Surrogate-model predictions for known or invented materials.

Within ML-r²SCAN, Ca2OS in I-42d, #122 is found to have a clamped-ion dielectric permittivity ε(∞) of 3.7.
Na4O4SeTe in P2_13, #198 was studied in ML-r²SCAN, where its optical dielectric constant calculated with r2SCAN equals 3.1.
Within ML-r2SCAN+U and HSE06, CrF6Pu in R-3, #148 is found to have a clamped-ion dielectric permittivity ε(∞) of 2.5.
Within ML-HSE, F12GeHf2 in Pmm2, #25 is found to have a clamped-ion dielectric permittivity ε(∞) of 2.2.
Na3Se2TaTe2 in Cmm2, #35 was studied in ML-HSE, where its clamped-ion dielectric permittivity ε(∞) equals 4.3.
SrY2RhO6 in P21/c was studied in ML-HSE, where its clamped-ion dielectric permittivity ε(∞) equals 4.7.
KNiO4P in Pnma, #62 was studied in ML-r2SCAN+U and HSE06, where its clamped-ion dielectric permittivity ε(∞) equals 2.8.
Within ML-r²SCAN, ZnMgSe2 in Pmc21 is found to have a clamped-ion dielectric permittivity ε(∞) of 5.1.